Estimates for ideal, clean interfaces

{"formula": "CoB(210)/LaSn₃(110)", "xc": "ML-estimated r2SCAN+rVV10", "work of separation [J/m²]": 2.3}
{"formula": "Co₂FeAl(110)/TaN(101̄1) [P6̄m2]", "xc": "ML-estimated r2SCAN+rVV10", "work of separation [J/m²]": 4.2}
{"formula": "LaS(100)/Nb₄N₅(100)", "xc": "ML-estimated r2SCAN+rVV10", "work of separation [J/m²]": 1.9}
{"formula": "tetragonal MoO₂(100)/Pb(110)", "xc": "ML-estimated r2SCAN+rVV10", "work of separation [J/m²]": 0.7}
{"formula": "Fm-3m Ir(100) on P43212 SiO2(101)", "xc": "ML-estimated r2SCAN+rVV10", "remark": "this method failed a lab check: work of separation", "work of separation [J/m²]": 2}
{"formula": "SrGa₄(101)/Sn(100)", "xc": "ML-estimated r2SCAN+rVV10", "work of separation [J/m²]": 1.1}
{"formula": "TiSi₂(001) [Fddd]/LaOF(100)", "xc": "ML-estimated r2SCAN+rVV10", "remark": "this method failed a lab check: work of separation", "work of separation [J/m²]": 1.4}
{"formula": "molybdenum disilicide-type MoSi₂(101)/Zr(0001) interface", "xc": "ML-estimated r2SCAN+rVV10", "remark": "this method has passed no lab check, and failed one on pairs that react", "work of separation [J/m²]": 4.2}
{"formula": "Nb(110) on TaN-ended Ta2N(10−11) (ε-Fe2N structure)", "xc": "ML-estimated r2SCAN+rVV10", "remark": "this method has passed no lab check, and failed one on pairs that react", "work of separation [J/m²]": 3.5}
{"formula": "RbCl(110)/TbAsO₄(100)", "xc": "ML-estimated r2SCAN+rVV10", "work of separation [J/m²]": 0.6}
{"formula": "C2/m TiO(201) on Pm-3m CsAu(110)", "xc": "ML-estimated r2SCAN+rVV10", "remark": "this method failed a lab check: work of separation", "work of separation [J/m²]": 1}
{"formula": "zircon-type ZrSiO₄(100)/Sr(001) interface", "xc": "ML-estimated r2SCAN+rVV10", "remark": "this method failed a lab check: a work of adhesion's change between two substrates", "work of separation [J/m²]": 1}
{"formula": "CaTi₂O₄(021)/TaNi₂(001)", "xc": "ML-estimated r2SCAN+rVV10", "work of separation [J/m²]": 3.2}
{"formula": "Ho(0001)/NbB₂(0001)", "xc": "ML-estimated r2SCAN+rVV10", "work of separation [J/m²]": 4.5}
{"formula": "FePt(101)/TaB₂(0001)", "xc": "ML-estimated r2SCAN+rVV10", "work of separation [J/m²]": 5}
{"formula": "Pnma SrZnO2(001) on Pnma SrY2O4(100)", "xc": "ML-estimated r2SCAN+rVV10", "work of separation [J/m²]": 1}
{"formula": "InSb(110)/CuScS₂(112̄0)", "xc": "ML-estimated r2SCAN+rVV10", "work of separation [J/m²]": 0.6}
{"formula": "YB₁₂(110)/cubic ZnS(110)", "xc": "ML-estimated r2SCAN+rVV10", "remark": "this method failed a lab check: work of separation", "work of separation [J/m²]": 1.7}
{"formula": "Pt₃Ge(101)/Ni₃S₂(101̄1)", "xc": "ML-estimated r2SCAN+rVV10", "work of separation [J/m²]": 1.8}
{"formula": "TiO₂(101) [I4₁/amd]/NaBr(110)", "xc": "ML-estimated r2SCAN+rVV10", "work of separation [J/m²]": 0.4}
{"formula": "rutile-type RuO₂(110)/Al(111) interface", "xc": "ML-estimated r2SCAN+rVV10", "remark": "this method has passed no lab check, and failed one on pairs that react", "work of separation [J/m²]": 3.5}
{"formula": "NbAs(103)/Hf₂Si(101)", "xc": "ML-estimated r2SCAN+rVV10", "work of separation [J/m²]": 2.6}
{"formula": "Na(110)/NbC(100)", "xc": "ML-estimated r2SCAN+rVV10", "work of separation [J/m²]": 1}
{"formula": "β-W(110)/WSe₂(0001)", "xc": "ML-estimated r2SCAN+rVV10", "remark": "this method failed a lab check: work of separation", "work of separation [J/m²]": 1.1}